Surrogate-model predictions

| compound | symmetry | system | method | remark | result |
|---|---|---|---|---|---|
| carborundum (SiC) | F-43m, no. 216 | diffusion of Si-site Cl via Si vacancies, 3C, q=+1 | estimated HSE06 | - | migration barrier 6.47 eV |
| zirconium oxide (ZrO₂) | P2₁/c, no. 14 | Znᵢ migration, monoclinic, q=0 | ML-predicted r2SCAN | - | migration barrier 2.2 eV |
| bixbyite indium sesquioxide | Ia-3, no. 206 | Zn–Be defect pair (Zn_In–Be_In) | ML-estimated HSE06 | - | pair binding energy (> 0 is attractive) for Be_In⁺¹ + Zn_In⁻¹ -> (Be_In-Zn_In)⁰ 1.05 eV |
| wurtzite GaN | P63mc | Sn on Ga's site next to interstitial Mn | ML-HSE06 | - | pair binding energy (> 0 is attractive) for Sn_Ga⁺¹ + Mnᵢ⁺³ -> (Sn_Ga-Mnᵢ)⁺⁴ -1.74 eV |
| wurtzite AlN | P63mc | Fe on Al's site next to La on Al's site | ML-HSE06 | - | pair binding energy (> 0 is attractive) for neutral pair from neutral constituents 0.2 eV |
| alpha-Al2O3 | R-3c | Cu on Al's site next to interstitial O | estimated HSE06 | - | pair binding energy (> 0 is attractive) for neutral pair from neutral constituents 1.18 eV |
| monoclinic HfO2 | P21/c | P on O's site next to Ti on Hf's site | surrogate HSE06 | shallow levels aren't counted | trap level E_t − E_v (+5/+3) 1.83 eV |
| InGaZnO4 | P2/m | Cd on In's site next to Li on In's site, an ordered alloy | ML-predicted HSE06 | - | pair binding energy (> 0 is attractive) for Cd_In⁻¹ + Li_In⁰ -> (Cd_In-Li_In)⁻¹ 0.31 eV |
| low quartz (silicon dioxide) | - | S–Na defect pair (S_O–Na_Si) | ML-estimated HSE06 | - | pair binding energy (> 0 is attractive) for Na_Si⁰ + S_O⁺¹ -> (Na_Si-S_O)⁺¹ 6.14 eV |
| α-quartz germanium oxide | P3₁21, no. 152 | F–Sr defect pair (Fᵢ–Sr_Ge) | ML-HSE06 | - | pair binding energy (> 0 is attractive) for Fermi energy at the conduction band edge -0.42 eV |
| elemental silicon (Si) | - | Fe–Pt defect pair (Feᵢ–Pt_Si) | surrogate HSE06 | - | pair binding energy (> 0 is attractive) for Pt_Si⁻¹ + Feᵢ⁰ -> (Pt_Si-Feᵢ)⁻¹ 0.91 eV |